Machine-learning estimates, not calculations

Pnma CoB(001) on P4/mmm Ba2Nb5O9(001) / ML-r²SCAN+rVV10 / work of separation: 2 J/m²
film of C15 NdPt<sub>2</sub>(100) on fcc Rh(100) / ML-r²SCAN+rVV10 / work of separation: 4.1 J/m²
I4/mmm Ca4P2O(110) on C2/c GdNbO4(22-1) / ML-r²SCAN+rVV10 / work of separation: 0.9 J/m²
Pm-3m TbHg(110) on Pm-3m SrMnO3(110) / ML-r²SCAN+rVV10 (remark: this method failed a lab check: work of separation) / work of separation: 3 J/m²
film of monoclinic TaTe<sub>2</sub>(20-1) on cubic LaMg(111) / ML-r²SCAN+rVV10 / work of separation: 1.6 J/m²
film of hexagonal AuSn(0001) on CrB-type NiB(111) / ML-r²SCAN+rVV10 / work of separation: 2.1 J/m²
film of cubic TbHg(100) on fcc Al(111) / ML-r²SCAN+rVV10 / work of separation: 2.3 J/m²
film of tetragonal Pd<sub>4</sub>S(100) on orthorhombic ZrSi(001) / ML-r²SCAN+rVV10 / work of separation: 4.3 J/m²
film of hexagonal Hf<sub>5</sub>Si<sub>3</sub>(0001) on hexagonal Hf<sub>5</sub>Al<sub>3</sub>N(0001) / ML-r²SCAN+rVV10 / work of separation: 4.9 J/m²
film of hexagonal Tc(0001) on tetragonal CuAl<sub>2</sub>(110) / ML-r²SCAN+rVV10 / work of separation: 4.4 J/m²
film of monoclinic LaNbO<sub>4</sub>(22-1) on tetragonal Ca<sub>4</sub>As<sub>2</sub>O(001) / ML-r²SCAN+rVV10 / work of separation: 0.9 J/m²
I4/mmm Na2HgO2(110) on P213 RuSi(110) / ML-r²SCAN+rVV10 / work of separation: 2.2 J/m²
CoAl(110) deposited on O-terminated PtCoO<sub>2</sub>(0001) / ML-r²SCAN+rVV10 (remark: this method has passed no lab check, and failed one on pairs that react) / work of separation: 3.7 J/m²
Pm-3m NbRh3(100) on P63/mmc GaSe(0001) / ML-r²SCAN+rVV10 (remark: this method failed a lab check: work of separation) / work of separation: 1.3 J/m²
P4/mmm Sr2Nb5O9(001) on P42/nmc HfO2(001) / ML-r²SCAN+rVV10 (remark: this method failed a lab check: work of separation) / work of separation: 1.5 J/m²
film of hexagonal VB<sub>2</sub>(10-12) on hexagonal NbN(10-10) / ML-r²SCAN+rVV10 / work of separation: 3.7 J/m²
film of tetragonal Zr<sub>9</sub>S<sub>2</sub>(001) on C15 MgCu<sub>2</sub>(100) / ML-r²SCAN+rVV10 / work of separation: 3.2 J/m²
film of rhombohedral Ga<sub>2</sub>O<sub>3</sub>(0001) on zinc-blende AlSb(111)A / ML-r²SCAN+rVV10 / work of separation: 1.8 J/m²
film of hexagonal Ti<sub>5</sub>Si<sub>3</sub>(10-11) on trigonal CaMg<sub>2</sub>Sb<sub>2</sub>(10-11) / ML-r²SCAN+rVV10 (remark: this method failed a lab check: work of separation) / work of separation: 1.5 J/m²
film of WC-type MoP(10-11) on c-BN(110) / ML-r²SCAN+rVV10 (remark: this method failed a lab check: work of separation) / work of separation: 1.7 J/m²
I41/amd Sn(101) on P42/mnm MgTa2O6(101) / ML-r²SCAN+rVV10 (remark: this method failed a lab check: work of separation) / work of separation: 0.5 J/m²
Pt(111) deposited on Nb-terminated Nb<sub>2</sub>AlC(0001) / ML-r²SCAN+rVV10 (remark: this method has passed no lab check, and failed one on pairs that react) / work of separation: 6.1 J/m²
film of fcc Al(111) on rhombohedral TlBiS<sub>2</sub>(10-14) / ML-r²SCAN+rVV10 (remark: this method failed a lab check: work of separation) / work of separation: 0.9 J/m²
film of cubic GaP(111)B on cubic ZnS(111)B / ML-r²SCAN+rVV10 / work of separation: 1.3 J/m²